Li8CO6 (P63cm) was studied in ML-r2SCAN, where its valence-band separation Ev1 − Ev2 equals 0.002 eV. Within ML-r²SCAN+rVV10, germanium zirconium hafnium oxide glass (Zr/(Ge+Zr+Hf) = 0.36, Hf/(Ge+Zr+Hf) = 0.17) (remark: a learned potential made the glass) is found to have an average cation CN of 5.42. Within ML-DD-r²SCANH with spin-orbit coupling, Ba₂HgS₃ (Cc, monoclinic) is found to have a smallest vertical gap relative to the band gap Eg, both from DD-r2SCANH of 0.006 eV. Within ML-r2SCAN, BaTiSi (P4/nmm, tetragonal) is found to have an interband part of Im ε(ω) at a photon energy of 5 eV of 6.37. CsLi₅Nb₆O₁₂ (P3̄, trigonal) was studied in ML-r²SCAN and HSE06, where its electronic zero-frequency reflectivity R(0) equals 0.193. Within ML-r2SCAN, Hf₂Ta₃Ga₄ (P2₁/c, monoclinic) is found to have a second-order elastic constant C44 of 105.1 GPa. Within ML-r²SCAN+rVV10, ordered Mg₀.₅Zn₀.₅Te (Pmn2₁, orthorhombic) is found to have a highest LO phonon frequency at Γ of 291 1/cm. Al₂TiO₅ (Pnnm, orthorhombic) was studied in ML-r2SCAN, where its magnetization M equals 0.000 μ_B/atom. Within ML-r2SCAN, Zr₄CNS₂ (P3̄m1, trigonal) is found to have a R(550 nm) of 50.7 %. Y₂VO₅ (C2/c, monoclinic) was studied in ML-r²SCAN+U, where its vibrational energy at 0 K equals 64.0 meV/atom. TiRhPdIn (I-4m2) was studied in ML-r2SCAN, where its ρ·λ equals 42.1 ×10⁻¹⁶ Ω m². YbPd₂N₂O (I4/mmm, tetragonal) was studied in ML-r2SCAN, where its interband part of Im ε(ω) at a photon energy of 1 eV equals 12.2. Ra₄Sr₆Zn₂Cd₃Te₅O₃₀ (P1, triclinic) was studied in ML-r²SCAN shifted to the HSE06 gap, where its double refraction at long wavelengths equals 0.0111. Within ML-r²SCAN+rVV10 shifted to the HSE06 gap, Li₂HfIn₂I₆Cl₂ (P3̄1m, trigonal) is found to have a predicted E_onset − Eg of 0.391 eV. Within ML-r2SCAN, Sr₂CoWO₆ (P2₁/c, monoclinic) is found to have an electronic zero-frequency reflectivity R(0) of 0.140. Ta15NbZn2InPt6 (I4/mmm) was studied in ML-r2SCAN, where its RMS Fermi velocity equals 3.03 ×10⁵ m/s. Sr8YSn5Te3Se18 (P1) (at 300 K) was studied in ML-r²SCAN+rVV10, where its 90% quantile of the κL-weighted phonon frequency distribution equals 86 1/cm. EuLaAgS₃ (C2/m, monoclinic) was studied in ML-r2SCAN, where its sum of infrared (IR) band intensities equals 2348 km/mol. Sr6Si9Ag10Ge5 (P2/m) was studied in ML-r2SCAN, where its interband part of Im ε(ω) at a photon energy of 3 eV equals 13.9. CsMg₂(ScO₃)F₂ (R32, rhombohedral) was studied in ML-r²SCAN shifted to the HSE06 gap, where its n (E ∥ c, λ = 589 nm) equals 1.64. Within ML-r²SCAN+U, OsMnW2O8 (P2/c) is found to have a vibrational Helmholtz free energy at 50 K of 69.2 meV/atom. BaMoO4 (P21/m) was studied in ML-r2SCAN, where its predicted rate of change of the minimum vertical gap with the natural logarithm of volume equals 0.50 eV. AgLiSn₂Te₃ (R3m, rhombohedral) was studied in ML-HSEsol, where its ρ_calc equals 6.16 g/cm^3. Within ML-r2SCAN, Sr2Sn15N2 (R-3m) is found to have an interband part of Im ε(ω) at a photon energy of 0.75 eV of 22.9.